Values estimated by a neural network (not first-principles results).

When Rb2Ca2US6 in C2/m is calculated with ML-r²SCAN+rVV10, the E_f is -1.84 eV atom⁻¹.
We ran ML-r²SCAN+rVV10 with HSE06 band edges on Pd(i) in palladium(II) nitrate in P21/c, monoclinic (remark: further charges may be stable) and found that its (1+/0) donor level above the valence band is 1.67 eV.
We ran ML-r²SCAN+rVV10 on an Al4CdAs4Se(100) slab in Cm, monoclinic and found that its VBM depth below vacuum is 5.68 eV.
We ran ML-DFT-r2SCAN on AgSc2La2BO2 in Pm, monoclinic and found that its ρ(300 K) is 88 micro-ohm cm.
When O(i) in lithium aluminum oxide in I-42d, tetragonal is calculated with ML-r²SCAN with HSE06 band edges (remark: further charges may be stable), the (1+/0) donor level above the valence band is 0.99 eV.
When a-Si–Sr–Al–O (19.4 at.% Si, 17.4 at.% Sr, 2.8 at.% Al and 60.4 at.% O) is calculated with ML-r²SCAN+rVV10 (remark: a learned potential made the glass), the ΔEf is -3.21 eV atom⁻¹.
When HfGaGe2 in P4/nmm is calculated with ML-DFT-r2SCAN, the predicted Eg is 0.00 eV.
We ran ML-r²SCAN+rVV10 with HSE06 band edges on a Fm-3m MgO (100)/R-3m YOF (0001) heterostructure and found that its valence band offset (film relative to the substrate) is 1.22 eV.